Surrogate-model predictions

{"formula": "β-Si3N4", "case": "selenium–zirconium defect pair (Se_N–Zr_Si)", "xc": "ML-estimated HSE06", "binding energy (positive if they attract) (Se_N(-1) + Zr_Si(-1) → Se_N–Zr_Si(-2)) [eV]": 0.65}
{"formula": "monoclinic ordered Hf0.5Zr0.5O2", "sg": "#7", "case": "indium–silicon defect pair (In_Zr–Si_O), atomically ordered alloy", "xc": "ML-HSE06", "binding energy (positive if they attract) (between neutral defects) [eV]": 2.97}